# Learned estimates of DFT results for known or invented materials

With ML-r²SCAN+rVV10, we obtain for P6H6AuClO2 (space group #14) a conduction-band effective mass of 1.49 m_e.